Surrogate-model predictions

[surrogate r2SCAN+rVV10] Fm-3m Co(111) on Fm-3m SrO(100) (remark: this method failed a lab check: work of separation): work of separation per unit area = 0.86 J/m²
[surrogate r2SCAN+rVV10] orthorhombic strontium zinc oxide (001) on a hexagonal gallium nitride (112̄0) substrate: work of separation per unit area = 1.63 J/m²
[surrogate r2SCAN+rVV10] P63/mmc Er(10-10) on I4/mcm W2B(001): work of separation per unit area = 3.97 J/m²
[surrogate r2SCAN+rVV10] orthorhombic RbO(011) on an orthorhombic AlGaN₂(100) [wurtzite (11-20)] substrate: work of separation per unit area = 0.5 J/m²
[surrogate r2SCAN+rVV10] cubic HoRh(110) on a cubic cobalt aluminate (110) substrate (remark: this method failed a lab check: work of separation): work of separation per unit area = 2.56 J/m²
[surrogate r2SCAN+rVV10] Im-3m Cr(111) on Fm-3m Al(111): work of separation per unit area = 3.55 J/m²
[surrogate r2SCAN+rVV10] Imm2 Cu2SnTe3(010) on I-42d CdSnAs2(101) (remark: this method failed a lab check: work of separation): work of separation per unit area = 0.54 J/m²
[surrogate r2SCAN+rVV10] rhodium(001)/B-terminated aluminium diboride-structured hafnium diboride (0001) (remark: this method has passed no lab check, and failed one on pairs that react): interface separation energy = 5.66 J/m²
[surrogate r2SCAN+rVV10] Cmcm CaSO4(001) on Immm Na2PtO2(011): work of separation per unit area = 0.46 J/m²
[surrogate r2SCAN+rVV10] cubic Nb₃Te(100) on a cubic VIr₃(100) substrate: work of separation per unit area = 5.14 J/m²
[surrogate r2SCAN+rVV10] orthorhombic Ti₉Se₂(010) on a cubic rhodium(111) substrate: work of separation per unit area = 3.85 J/m²
[surrogate r2SCAN+rVV10] tetragonal NbRu(101) on a cubic platinum(100) substrate: work of separation per unit area = 5.46 J/m²
[surrogate r2SCAN+rVV10] cubic iridium(110) on a rhombohedral KPrO₂(101̄4) substrate (remark: this method failed a lab check: work of separation): work of separation per unit area = 1.47 J/m²
[surrogate r2SCAN+rVV10] tetragonal Ba₂Nb₅O₉(001) on a tetragonal indium(110) substrate: work of separation per unit area = 0.9 J/m²
[surrogate r2SCAN+rVV10] tetragonal copper zinc germanium selenide (101) on a cubic sodium chloride (100) substrate: work of separation per unit area = 0.21 J/m²
[surrogate r2SCAN+rVV10] tetragonal Nb₅Ge₃(110) on a rhombohedral CuRhO₂(101̄4) substrate (remark: this method failed a lab check: work of separation): work of separation per unit area = 4.34 J/m²
[surrogate r2SCAN+rVV10] cubic cobalt(110) on a hexagonal Nb₃Te₄(101̄0) substrate: work of separation per unit area = 2.1 J/m²
[surrogate r2SCAN+rVV10] cubic HoHg(111) on a rhombohedral lanthanum aluminate (0001) substrate (remark: this method failed a lab check: work of separation): work of separation per unit area = 1.81 J/m²
[surrogate r2SCAN+rVV10] orthorhombic Ca₃SiO(001) on a cubic potassium hexachloropalladate(IV) (110) substrate: work of separation per unit area = 2.04 J/m²
[surrogate r2SCAN+rVV10] cubic radium(110) on an orthorhombic palladium monosilicide (101) substrate: work of separation per unit area = 1.8 J/m²
[surrogate r2SCAN+rVV10] Fm-3m TaC(100) on P-3m1 Ti2O(01-11): work of separation per unit area = 2.78 J/m²
[surrogate r2SCAN+rVV10] cubic nickel disilicide (110) on a monoclinic yttrium tantalate (001) substrate (remark: this method failed a lab check: work of separation): work of separation per unit area = 0.67 J/m²
[surrogate r2SCAN+rVV10] tetragonal chromium dioxide (100) on a cubic calcium(111) substrate: work of separation per unit area = 3.67 J/m²
[surrogate r2SCAN+rVV10] monoclinic Pd₇Se₂(001) on a tetragonal titanium trialuminide (001) substrate: work of separation per unit area = 4.16 J/m²
[surrogate r2SCAN+rVV10] orthorhombic iridium monosilicide (101) on a cubic LuPd(100) substrate: work of separation per unit area = 3.99 J/m²
[surrogate r2SCAN+rVV10] monoclinic Ir₄Si₅(100) on a monoclinic vanadium pentoxide (001) substrate (remark: this method failed a lab check: work of separation): work of separation per unit area = 1.76 J/m²
[surrogate r2SCAN+rVV10] monoclinic PbTi₃O₇(100) on a cubic calcium pyroniobate (110) substrate: work of separation per unit area = 1.05 J/m²
[surrogate r2SCAN+rVV10] Pnma GdGaO3(100) on Pnma LaCrO3(100): work of separation per unit area = 3.17 J/m²
[surrogate r2SCAN+rVV10] cubic Mo₃Ge(100) on a hexagonal Pt₂Ge(101̄1) substrate: work of separation per unit area = 4.04 J/m²
[surrogate r2SCAN+rVV10] titanium(0001)/orthorhombic perovskite-structured lanthanum indate (001) (remark: this method failed a lab check: a work of adhesion's change between two substrates): interface separation energy = 4.17 J/m²
[surrogate r2SCAN+rVV10] hexagonal yttrium disilicide (101̄0) on a hexagonal yttrium fluorosulfide (101̄0) substrate (remark: this method failed a lab check: work of separation): work of separation per unit area = 0.38 J/m²
[surrogate r2SCAN+rVV10] Fm-3m Ag(111) on Fm-3m KI(100) (remark: this method failed a lab check: work of separation): work of separation per unit area = 0.38 J/m²